# A fitted model's guesses (not simulated directly)

Within ML-r2SCAN+rVV10, (H$_3$O)$_2$C$_2$O$_2$I$_8$ [C2/m, #12] is found to have an effective mass of electrons of 0.66 mₑ.